Machine-learning estimates, not calculations

| crystal | symmetry | case | method | result |
|---|---|---|---|---|
| monoclinic HfO2 | P21/c | K substituting for Hf adjacent to substitutional Fe on the Hf site | estimated HSE06 | binding energy with pair and constituents neutral 1.18 eV |
| θ-Al2O3 | - | first-neighbour pair formed by substitutional F on the O site and one As atom in place of a host Al atom | ML-HSE06 | complex binding energy for total charge -3 1.87 eV |